Q: What does ML-BEEF-vdW, on RPBE's structures give for cubic SnGaPd₄Mg₂(110) (Fd3̄m)?
A: The ΔE_CO* (BEEF-vdW) is -0.67 eV.

Task: estimate the ML-r2SCAN result for tetragonal Zr₁₁Ti₅(118) (I4̄m2).
Answer: H adsorption energy (r2SCAN) -1.23 eV

Q: What does ML-RPBE give for trigonal RuBe₅(011̄2) (P3̄m1)?
A: The OH adsorption energy (RPBE) is -1.58 eV.

Task: estimate the ML-BEEF-vdW, on RPBE's structures result for monoclinic RhSc₃S₆(010) (C2/c).
Answer: BEEF-vdW hydrogen adsorption energy E_ads 0.71 eV